Output of a DFT surrogate for possibly hypothetical materials (not simulated directly)

[ML-r²SCAN+rVV10] CuAu(101)/TiSi-terminated pentatitanium trisilicide (0001) (Mn5Si3 structure) (remark: this method failed a lab check): interfacial cleavage energy = 2.9 J m-2